Estimates from a network trained on simulations for possibly hypothetical materials (not calculations)

[ML-r2SCAN] Y₃Ta₃FeGa₂ [P6̄2m]: ρ·λ = 19.0 ×10⁻¹⁶ Ω m²
[ML-r2SCAN] WZn3 [I4/mmm]: reflection dip wavelength λ_dip = 546 nm